These calculated values have been blurred a little, so none is exact

SiC, interstitial Co carrying total charge +1, 4H, unpaired electrons: 2 by approximate r2SCAN -> rate-limiting migration barrier (within the (0 0 1) plane) 1.98 eV
bulk hexagonal BN, diffusing Ag interstitials, q = 0, unpaired electrons: 1 by approximate r2SCAN -> migration enthalpy (within the (0 0 1) plane) 0.39 eV